Ni$_3$Zn$_5$O$_3$F$_{13}$ (P2$_1$)
functional: ML-r2SCAN+U
ΔH$_f$: -2.14 eV atom⁻¹

OsAlO$_4$ (P2$_1$/c)
functional: ML-PBEsol+U
static dielectric constant κ: 22.4

Li$_4$GeO$_4$ (Cmcm), Ga$_{\mathrm{O}}$
functional: ML-r2SCAN with HSE06 band edges
remark: further charges may be stable
ε(1+/0) − E$_v$: 3.56 eV

Pb$_3$SnNbTa$_3$O$_{14}$ (P-1)
functional: ML-DFT-HSE06
estimated band-gap energy: 2.60 eV

Tl$_3$LaAs$_4$O$_{16}$ (P1)
functional: ML-r2SCAN+rVV10
ΔH$_f$: -1.52 eV atom⁻¹

Sn$_7$Ni$_{24}$Ga (P-62m), (10-10) face
functional: ML-DFT-r2SCAN
vacuum work function: 4.57 eV

non-crystalline 40.3Al$_2$O$_3$·56.1SiO$_2$·3.6Ta$_2$O$_5$
functional: ML-DFT-r2SCAN
remark: a learned potential made the glass
E$_{form}$: -3.01 eV atom⁻¹

In$_{0.25}$Al$_{0.5}$Ga$_{0.25}$N/ZnO heterostructure on a (0001) ZnO substrate
functional: ML-HSE06+SOC
remark: this method failed a lab check
E$_v$(In$_{0.25}$Al$_{0.5}$Ga$_{0.25}$N) - E$_v$(ZnO): -0.14 eV

orthorhombic PdSi (101) on a trigonal SrMg$_2$As$_2$ (0001) substrate
functional: ML-r2SCAN+rVV10
remark: this method failed a lab check
interfacial work of separation: 1.33 J/m2

Au host with Mn solute at T = 750 K
functional: ML-DFT-r2SCAN
Gibbs free energy of grain boundary segregation: -0.05 eV

Mg (P6$_3$/mmc), Cu as a dilute alloying solute
functional: ML-DFT-r2SCAN
impurity solution energy relative to its pure element: 0.34 eV

amorphous As8Ge16Se76
functional: ML-r2SCAN+rVV10
remark: a learned potential made the glass
mass density (ρ): 4.20 g/cm³